Surrogate-model predictions for real and hypothetical materials:

Zn0.125Cd0.875Se/Cd0.125Mg0.875Se0.4375Te0.5625 on InP(001) by ML-HSE06 + spin-orbit coupling (remark: this method failed a lab check) => ΔE_v (Zn0.125Cd0.875Se relative to Cd0.125Mg0.875Se0.4375Te0.5625) -0.22 eV
interface of InAsP (50% P) with In0.625Ga0.375As0.9375P0.0625, coherently strained to (110)-oriented InAs0.125P0.875 by ML-HSE06 + spin-orbit coupling (remark: this method failed a lab check) => ΔE_v (InAs0.5P0.5 relative to In0.625Ga0.375As0.9375P0.0625) -0.12 eV
interface of InAsP (93.75% P) with InAs0.375P0.1875Sb0.4375, coherently strained to (001)-oriented GaSb by ML-HSE06 + spin-orbit coupling (remark: this method failed a lab check) => ΔE_v (InAs0.0625P0.9375 relative to InAs0.375P0.1875Sb0.4375) -0.59 eV
interface of In0.25Al0.1875Ga0.5625As with In0.125Al0.25Ga0.625As, coherently strained to (001)-oriented AlP by ML-HSE06 + spin-orbit coupling (remark: this method failed a lab check) => ΔE_v (In0.25Al0.1875Ga0.5625As relative to In0.125Al0.25Ga0.625As) 0.08 eV
interface of In0.1875Ga0.8125P0.625Sb0.375 with AlGaAs (56.25% Al), coherently strained to (110)-oriented Ge by ML-HSE06 + spin-orbit coupling (remark: this method failed a lab check) => ΔE_v (In0.1875Ga0.8125P0.625Sb0.375 relative to Al0.5625Ga0.4375As) 0.69 eV
interface of AlPSb (81.25% Sb) with In0.625Ga0.375As0.8125Sb0.1875, coherently strained to (001)-oriented InP0.8125Sb0.1875 by ML-HSE06 + spin-orbit coupling (remark: this method failed a lab check) => ΔE_v (AlP0.1875Sb0.8125 relative to In0.625Ga0.375As0.8125Sb0.1875) -0.08 eV
interface of HgMgSe (31.25% Hg) with In0.25Al0.75As0.3125Sb0.6875, coherently strained to (001)-oriented In0.125Al0.875Sb by ML-HSE06 + spin-orbit coupling (remark: this method failed a lab check) => ΔE_v (Hg0.3125Mg0.6875Se relative to In0.25Al0.75As0.3125Sb0.6875) -1.18 eV
Ge0.9375Sn0.0625/AlAs on Si(110) by ML-HSE06 + spin-orbit coupling (remark: this method failed a lab check) => ΔE_v (Ge0.9375Sn0.0625 relative to AlAs) 1.43 eV